Approximate values: calculated results with some random noise added.

Entry for a film of Cu3PSe4(110) (Pmn21) on MnF2(100) (P42/mnm): approximate r²SCAN+rVV10 with HSE06 band edges valence offset (film less substrate) = about 2.0 eV.
For the valence offset (film less substrate) for a film of CdO(100) (Fm-3m) on Sr2ZnN2(001) (I4/mmm), the approximate r²SCAN+rVV10 with HSE06 band edges value is about -0.2 eV.
This section concerns a film of CuInO2(01-12) (R-3m) on CaNb2O4(010) (Pbcm), whose valence offset (film less substrate) in approximate r²SCAN+rVV10 with HSE06 band edges is -1.7 eV.
The valence offset (film less substrate) that approximate r²SCAN+rVV10 with HSE06 band edges assigns to a film of AgCl(110) (Fm-3m) on Y2O3(110) (Ia-3) is 1.13 eV.
In the case of Cmm2 V2MoO8(100) on P4/nmm LaCuOSe(101), the valence offset (film less substrate) from approximate r²SCAN+rVV10 with HSE06 band edges is about -1.3 eV.
For a film of Cu2ZnSiS4(110) (Pmn21) on NiF2(100) (P42/mnm), the valence offset (film less substrate) at the approximate r²SCAN+rVV10 with HSE06 band edges level of theory is 3.38 eV.
The approximate r²SCAN+rVV10 with HSE06 band edges result for the valence offset (film less substrate) of a film of CaCN2(01-12) (R-3m) on CaMg2Sb2(10-11) (P-3m1) is about -2.13 eV.
As for Pa-3 MgSe2(110) on F-43m ZnS(110), the valence offset (film less substrate) with approximate r²SCAN+rVV10 with HSE06 band edges comes out at 0.63 eV.
In the approximate r²SCAN+rVV10 with HSE06 band edges description of a film of Bi2Te3(0001) (R-3m) on Sb2Se3(101) (Pnma), the valence offset (film less substrate) is about 0.44 eV.
Entry for a film of AlInAs2(100) (P-4m2) [zincblende (110)] on Gd2Ti2O7(110) (Fd-3m) (remark: 4f levels left out): approximate r²SCAN+rVV10 with HSE06 band edges valence offset (film less substrate) = 2.38 eV.
The approximate r²SCAN+rVV10 with HSE06 band edges prediction for the valence offset (film less substrate) of a film of BaSrTi2O6(100) (I4mm) [perovskite (110)] on AlInP2(112) (P-4m2) [zincblende (110)] is -2.5 eV.
In the approximate r²SCAN+rVV10 with HSE06 band edges description of Fd-3m Si(100) on P63/mmc SrAgP(10-10), the valence offset (film less substrate) is about -0.49 eV.
Within the approximate r²SCAN+rVV10 with HSE06 band edges approximation, the valence offset (film less substrate) for a film of HfO2(10-1) (P21/c) on RbSmSe2(10-11) (R-3m) (remark: 4f levels left out) takes the value about -1.7 eV.
For the valence offset (film less substrate) for a film of K2MgH4(001) (I4/mmm) on Ba5Sb4(100) (Cmce), the approximate r²SCAN+rVV10 with HSE06 band edges value is about -1.42 eV.
Question: For I-42m Ag2BaGeS4(110) on Fm-3m Ar(110), what is the valence offset (film less substrate) in approximate r²SCAN+rVV10 with HSE06 band edges? Answer: about 7.0 eV.
With the approximate r²SCAN+rVV10 with HSE06 band edges functional, the valence offset (film less substrate) for a film of SrNb2O6(010) (P21/c) on SiC(110) (F-43m) works out to -2.8 eV.
